Surrogate-model predictions for materials that may not exist:

1. Mg$_2$FeBr$_6$ (#162): ML-r²SCAN+U+rVV10 shifted to the HSE06 gap ordinary refractive index at 589 nm 1.9
2. monoclinic MoO$_2$ (010) with a CdBr$_2$ (0001) [4H polytype] overlayer: ML-r²SCAN+rVV10 shortest film–substrate distance 3.2 Å
3. KCaZn$_2$(BO$_3$)$_2$F (#163): ML-HSE06 Δn 0.10
4. ZnC4N2H4I2 (P3221): ML-r²SCAN+rVV10 shifted to the HSE06 gap direct absorption onset at α = 10 μm⁻¹ 3.5 eV
5. SrAlBO$_4$ (#8): ML-r2SCAN estimated direct gap E$_g$^dir 5.2 eV
6. Na$_6$TlRhO$_8$ (#31): ML-r²SCAN with spin–orbit coupling conduction-band spin splitting Δ$_c$ 1 meV
7. Se$_2$H$_5$I$_3$Cu (#29): ML-r²SCAN+rVV10 single-crystal elastic constant C66 6 GPa
8. Sr$_3$Cu$_{16}$Ge$_9$As$_{16}$ (#71): ML-r2SCAN lowest unscreened intraband plasma energy over electric-field directions 1.6 eV